Machine-learning estimates, not calculations

Calculations on the Ti2C(110) [Fd-3m]/Nb3B4(001) [Immm] interface with ML-estimated r2SCAN+rVV10 yield a work of separation (WoS) of 4.43 J m⁻².
With ML-estimated r2SCAN+rVV10, we obtain for the SrMg(110) [Pm-3m]/CuInSe2(101) [I-42d] interface (remark: this method failed a lab check: work of separation) a work of separation (WoS) of 1.68 J m⁻².